At the ML-r2SCAN with HSE06 band edges level, Mg_Sr in SrSiO3 (C2/c) (remark: further charges may be stable) shows a transition level above valence band (0/-1) of 6.14 eV. According to ML-r2SCAN+rVV10 with HSE06 band edges, Li on Mg's site in MgZnTe2 (P-4m2) (remark: further charges may be stable) has a transition level above valence band (0/-1) of 0.28 eV. According to ML-DFT-HSE06, V_As in Ge2As2Se5 (P-3m1) (remark: further charges may be stable) has a transition level above valence band (0/-1) of 0.01 eV. At the ML-r2SCAN with HSE06 band edges level, V_Sc in AgScFe2O4 (P-6m2) (remark: further charges may be stable) shows a transition level above valence band (0/-1) of 0.82 eV. According to ML-r2SCAN with HSE06 band edges, Zn_Sr in SrZnSi2O6 (C2/c) (remark: further charges may be stable) has a transition level above valence band (0/-1) of 5.21 eV. At the ML-DFT-HSE06 level, Nb_Ge in GeO2 (P-62m) (remark: further charges may be stable) shows a transition level above valence band (0/-1) of 4.81 eV. According to ML-r2SCAN with HSE06 band edges, Li_Zn in ZnSe2O5 (C2/c) (remark: further charges may be stable) has a transition level above valence band (0/-1) of 0.81 eV. At the ML-r2SCAN with HSE06 band edges level, As_O in ZnZrNb2O8 (P2) (remark: further charges may be stable) shows a transition level above valence band (0/-1) of 3.11 eV. According to ML-DFT-HSE06, S on P's site in SrP2 (P21/c) (remark: further charges may be stable) has a transition level above valence band (0/-1) of 0.92 eV. At the ML-r2SCAN with HSE06 band edges level, Mn on Sn's site in Zn2SnSiN4 (Pmn21) (remark: further charges may be stable) shows a transition level above valence band (0/-1) of 1.69 eV. According to ML-DFT-HSE06, F_O in Bi2ZnTiO6 (P1) (remark: further charges may be stable) has a transition level above valence band (0/-1) of 3.60 eV. According to ML-DFT-HSE06, Cl on Se's site in Cu3VSe4 (P-43m) (remark: further charges may be stable) has a transition level above valence band (0/-1) of 1.00 eV. According to ML-DFT-HSE06, N_O in Bi14O16(SeO4)5 (C2) (remark: further charges may be stable) has a transition level above valence band (0/-1) of 1.18 eV. According to ML-r2SCAN with HSE06 band edges, Zn_Sn in stannite Cu2MgSnS4 (remark: further charges may be stable) has a transition level above valence band (0/-1) of 0.22 eV. According to ML-DFT-HSE06, V_P in ScGa3P4 (Cm) (remark: further charges may be stable) has a transition level above valence band (0/-1) of 1.40 eV. According to ML-DFT-HSE06, Ti_O in NaPO3 (P-1) (remark: further charges may be stable) has a transition level above valence band (0/-1) of 5.02 eV. At the ML-r2SCAN+rVV10 with HSE06 band edges level, Ge on Na's site in Na2SrGeSe4 (I-42m) (remark: further charges may be stable) shows a transition level above valence band (0/-1) of 1.73 eV. At the ML-DFT-HSE06 level, V_Nb in CsNbO3 (P-421c) (remark: further charges may be stable) shows a transition level above valence band (0/-1) of 2.04 eV. According to ML-DFT-HSE06, Sb on Te's site in BaCaTe4 (P4/nbm) (remark: further charges may be stable) has a transition level above valence band (0/-1) of 0.05 eV. At the ML-r2SCAN with HSE06 band edges level, V_P in Mg2GeSiP4 (I-4) (remark: further charges may be stable) shows a transition level above valence band (0/-1) of 1.37 eV. According to ML-DFT-HSE06, Al_Si in GeSiSe3 (C2/m) (remark: further charges may be stable) has a transition level above valence band (0/-1) of 0.13 eV. At the ML-r2SCAN with HSE06 band edges level, Fe_Mg in cubic Mg3N2 (remark: further charges may be stable) shows a transition level above valence band (0/-1) of 3.03 eV. At the ML-DFT-HSE06 level, N on O's site in SrLa2Al2O7 (I4/mmm) (remark: further charges may be stable) shows a transition level above valence band (0/-1) of 1.84 eV. At the ML-DD-RSH-CAM level, Ba on Se's site in GeAsSe (C2/m) (remark: further charges may be stable) shows a transition level above valence band (0/-1) of 0.82 eV.